Machine-learning estimates, not calculations

1. LiTl(100) (Pm-3m)/CaAg(010) (Cmcm) junction: ML-r²SCAN+rVV10 separation work 1.2 J m⁻²